Estimated by a model fitted to DFT

Calculations on Fd-3m ZnAl2O4(110) on Pa-3 PtP2(110) with ML-predicted r2SCAN+rVV10 yield a work of separation of 1.49 J m⁻².
With ML-predicted r2SCAN+rVV10, we obtain for orthorhombic Ti6Ge5(110) covered by orthorhombic MoP2(010) a work of separation of 2.86 J m⁻².
With ML-predicted r2SCAN+rVV10, we obtain for Fm-3m LaTe(100) on P42/mnm RuO2(100) a work of separation of 2.93 J m⁻².
Calculations on scheelite ZrGeO4(112) covered by rhombohedral Sb2TeSe2(0001) with ML-predicted r2SCAN+rVV10 yield a work of separation of 0.4 J m⁻².
With ML-predicted r2SCAN+rVV10, we obtain for L12 ThRh3(100) covered by tetragonal Hf3Ge2(100) a work of separation of 5.31 J m⁻².
Calculations on TaN(11-20) (P-6m2) covered by cubic V3Sn(100) with ML-predicted r2SCAN+rVV10 yield a work of separation of 4.53 J m⁻².
Calculations on Fm-3m NaF(100) on P63mc BeO(10-10) with ML-predicted r2SCAN+rVV10 yield a work of separation of 0.62 J m⁻².
Calculations on Cmcm Pd3S(001) on P63/mmc Ti2AlC(0001) with ML-predicted r2SCAN+rVV10 yield a work of separation of 4.42 J m⁻².
With ML-predicted r2SCAN+rVV10, we obtain for monoclinic CaGa4O7(110) covered by orthorhombic ScSi(010) (remark: this method failed a lab check: work of separation) a work of separation of 2.27 J m⁻².
With ML-predicted r2SCAN+rVV10, we obtain for P21/m TaSe3(001) on Pnma SrCaSn(100) (remark: this method failed a lab check: work of separation) a work of separation of 1.24 J m⁻².
With ML-predicted r2SCAN+rVV10, we obtain for tetragonal FePt(100) covered by orthorhombic ZrPtGe(001) a work of separation of 3.84 J m⁻².
With ML-predicted r2SCAN+rVV10, we obtain for P21/m Ir4Si5(001) on P4/mbm YB4(100) a work of separation of 2.92 J m⁻².
With ML-predicted r2SCAN+rVV10, we obtain for hexagonal LiO(0001) covered by hexagonal Nb4AlC3(0001) (remark: this method failed a lab check: work of separation) a work of separation of 9 J m⁻².
Calculations on tetragonal La2O2Te(101) covered by trigonal Ta2C(0001) with ML-predicted r2SCAN+rVV10 (remark: this method failed a lab check: work of separation) yield a work of separation of 0.81 J m⁻².
With ML-predicted r2SCAN+rVV10, we obtain for hexagonal VB2(10-11) covered by cubic HoTl(111) a work of separation of 2.47 J m⁻².
Calculations on P63/mmc Mg(0001) on R-3m RbSmSe2(10-14) with ML-predicted r2SCAN+rVV10 (remark: this method failed a lab check: work of separation) yield a work of separation of 0.5 J m⁻².
Calculations on rhombohedral RbNdS2(10-11) covered by orthorhombic ScAlN2(110) [wurtzite (10-10)] with ML-predicted r2SCAN+rVV10 yield a work of separation of 0.76 J m⁻².
With ML-predicted r2SCAN+rVV10, we obtain for fcc Cu(111) covered by cubic HfRu(110) a work of separation of 3.84 J m⁻².
With ML-predicted r2SCAN+rVV10, we obtain for orthorhombic SrZrO3(010) covered by cubic Ni3Ge(100) (remark: this method failed a lab check: work of separation) a work of separation of 2.28 J m⁻².
With ML-predicted r2SCAN+rVV10, we obtain for trigonal Tm2O2S(0001) covered by hexagonal La(0001) (remark: this method failed a lab check: work of separation) a work of separation of 2.15 J m⁻².
With ML-predicted r2SCAN+rVV10, we obtain for P-3m1 Ta2C(0001) on R-3m Bi(0001) a work of separation of 1.58 J m⁻².
Calculations on half-Heusler NbFeSb(110) covered by hexagonal VP(10-10) with ML-predicted r2SCAN+rVV10 (remark: this method failed a lab check: work of separation) yield a work of separation of 2.97 J m⁻².
With ML-predicted r2SCAN+rVV10, we obtain for tetragonal LaCuOSe(102) covered by 3C-Ag(100) (remark: this method failed a lab check: work of separation) a work of separation of 1 J m⁻².
Calculations on inverse perovskite Ti3InN(111) covered by tetragonal FeNi(101) with ML-predicted r2SCAN+rVV10 yield a work of separation of 4 J m⁻².
With ML-predicted r2SCAN+rVV10, we obtain for tetragonal AgGaSe2(101) covered by hexagonal MnBi(10-10) (remark: this method failed a lab check: work of separation) a work of separation of 0.66 J m⁻².
With ML-predicted r2SCAN+rVV10, we obtain for P4132 Ta3Al2C(110) on Pnma Sr3SiO(100) (remark: this method failed a lab check: work of separation) a work of separation of 2.05 J m⁻².
With ML-predicted r2SCAN+rVV10, we obtain for rhombohedral Cs2O(10-14) covered by orthorhombic PrScO3(100) a work of separation of 0.94 J m⁻².
Calculations on orthorhombic CuSe2(001) covered by cubic LaPd3(111) with ML-predicted r2SCAN+rVV10 yield a work of separation of 2.22 J m⁻².
With ML-predicted r2SCAN+rVV10, we obtain for Pm-3m NiAl(110) on C2/m NbTe2(20-1) a work of separation of 0.96 J m⁻².
Calculations on CrB-type TaB(010) covered by cubic CoSi2(110) with ML-predicted r2SCAN+rVV10 yield a work of separation of 4.67 J m⁻².
Calculations on full-Heusler Co2MnGe(111) covered by FeSi-type PdGa(100) with ML-predicted r2SCAN+rVV10 yield a work of separation of 3.5 J m⁻².
With ML-predicted r2SCAN+rVV10, we obtain for tetragonal MnAl(001) covered by tetragonal V3B2(100) a work of separation of 5.19 J m⁻².